Formula  Space group  Case  Functional  Remark  Result
GaSb0.625As0.375/GaSb0.25As0.75 heterojunction, strained to GaAs (001)  -  -  ML-HSE06 + SOC  this method failed a lab check  valence band offset (GaAs0.375Sb0.625 relative to GaAs0.75Sb0.25) 0.4 eV
RbTlCa2F6  Fm-3m  (221) surface, from the bulk band edges  ML-r2SCAN  -  E_vac − E_VBM 6.3 eV
Ge in hcp Co at 400 K  -  -  ML-r2SCAN  -  ΔG_seg (bulk → GB) -0.3 eV
NaAgHfS3  P21/m  -  ML-r2SCAN  -  hole effective mass 1.0 m_0
HfNbPd6  P6_3/mmc  V(Pd) (q = 0), Pd-rich  ML-r2SCAN  -  formation energy E_f 2.1 eV
Ba5SrAg2  Immm  -  ML-r2SCAN  -  intraband plasma frequency 1.8 eV
F-43m CdS(110) on I-42d CuGaSe2(110)  -  -  ML-r²SCAN+rVV10 with HSE06 band edges  -  valence band offset (CdS relative to CuGaSe2) -1.2 eV
B-type pentoxide-type Ta2O5 (110) with a Bi (0001) overlayer  -  -  ML-r²SCAN+rVV10 with HSE06 band edges  -  φ_Bn 2.1 eV